Machine-learning estimates, not calculations

Q: What does ML-HSE06 hybrid DFT give for the O-Zn pair (O_i–Zn_Ga) in β-Ga2O3 (#12)?
A: The binding energy (positive if they attract) (Fermi level at the host's own trapped hole's level) is 0.43 eV.

Task: estimate the estimated HSE06 hybrid DFT result for the Hf-Hf pair (Hf_Ga–Hf_Ga) in GaN.
Answer: binding energy (positive if they attract) (Hf_Ga(+1) + Hf_Ga(+1) → Hf_Ga–Hf_Ga(+2)) -0.37 eV